CsGdW2O8 (P-3m1)
functional: ML-r²SCAN
energy separation to the next conduction band of the same spin: 0.1 eV

Ir2Cr4In12O15 (Pnn2, #34)
functional: ML-r²SCAN
DOS effective mass m*_DOS (holes): 4 m0